Properties predicted by machine learning for real and hypothetical materials (not simulated directly)

[ML-r2SCAN and r2SCAN+rVV10] BaS2O6F2 (P21/c): static dielectric constant = 5.28
[ML-r2SCAN] HfMgY2N (P4/mmm): formation energy = -0.75 eV per atom
[ML-r2SCAN+rVV10] (001)-oriented Hg2Nb2Ca2Rb2O9 surface (P21): ionization energy = 4.21 eV
[ML-r2SCAN] Fe3Cu2AsPt2 (I4/m), (112) surface: surface energy = 1.36 J/m²